Estimates, from a fitted model

# ML-estimated Debye temperature [K]; ML-estimated bulk modulus [GPa]; ML-estimated heat conductivity [W m⁻¹ K⁻¹]; ML-estimated indentation hardness [GPa]
BaCrSeO [P4/nmm], 241, 56, 2.04, 3.3
orthorhombic NaK₂CsC₂O₄ [Pnma], 260, 27.8, 1.05, 1.6
Bi₂Ce₂B₂S₄O₅, 277, 63, 1.49, 3.6
cobalt sesquiselenide, 322, 91, 2.59, 4.5